Task: estimate the ML-DFT-r2SCAN result for Sc5SbSe5 (C2/m).
Answer: hyperbolic window width 0.000 eV

Task: estimate the ML-r²SCAN+rVV10 result for orthorhombic Bi5Y4Hf (Immm).
Answer: hyperbolic window width 0.000 eV

Task: estimate the ML-DFT-r2SCAN result for orthorhombic VLiBa (Imm2).
Answer: hyperbolic window width 0.000 eV

Q: What does ML-DFT-r2SCAN give for tetragonal InZrHfMg (P4/nmm)?
A: The hyperbolic window width is 0.000 eV.

Task: estimate the ML-DFT-r2SCAN result for tetragonal BaCu3Sr2Ge4 (P-4m2).
Answer: hyperbolic window width 0.000 eV

Task: estimate the ML-DFT-r2SCAN result for monoclinic Y3PtSr3 (C2/m).
Answer: hyperbolic window width 0.000 eV

Task: estimate the ML-DFT-r2SCAN result for BaCa3Zn8 (R3m).
Answer: hyperbolic window width 0.000 eV

Task: estimate the ML-DFT-r2SCAN result for tetragonal ZnRh9Zr2 (P4/mmm).
Answer: hyperbolic window width 0.000 eV

Task: estimate the ML-DFT-r2SCAN result for monoclinic Pd3Ru2Y2 (C2/m).
Answer: hyperbolic window width 0.000 eV

Q: What does ML-DFT-r2SCAN give for CaRh2Ge2 (P4/nmm)?
A: The hyperbolic window width is 0.000 eV.

Q: What does ML-DFT-r2SCAN give for PdMgSnAl (I41/amd)?
A: The hyperbolic window width is 0.000 eV.

Q: What does ML-DFT-r2SCAN give for tetragonal Pd4Ca2SiP3 (P-4m2)?
A: The hyperbolic window width is 0.000 eV.

Task: estimate the ML-DFT-r2SCAN result for rhombohedral AuBi3Ag2Fe3 (R-3m).
Answer: hyperbolic window width 0.000 eV

Q: What does ML-DFT-r2SCAN give for tetragonal ordered Mg0.5Zn2.5In4 (I-4)?
A: The hyperbolic window width is 0.000 eV.

Q: What does ML-DFT-r2SCAN give for hexagonal Ru3Ca2Ge (P6_3/mmc)?
A: The hyperbolic window width is 0.000 eV.

Q: What does ML-DFT-r2SCAN give for orthorhombic HgSnNi (Imm2)?
A: The hyperbolic window width is 0.000 eV.